Estimates from a network trained on simulations for real and hypothetical materials (not simulated directly)

ML-DFT (r2SCAN) gives tetragonal Mo2PdRh9 (space group P4/mmm, tetragonal) a cohesive energy including spin-orbit coupling of 5.36 eV per atom.

ML-DFT (r2SCAN) gives CuSi2Ge2Rh2 (space group C2/m) a cohesive energy including spin-orbit coupling of 4.76 eV per atom.